Surrogate-model predictions for possibly hypothetical materials (not first-principles results):

ML-r²SCAN shifted to the HSE06 gap with spin–orbit coupling run on Ba2Ca2Bi2S (space group I4/mmm) finished: refractive index along the c axis at 589 nm = 3.6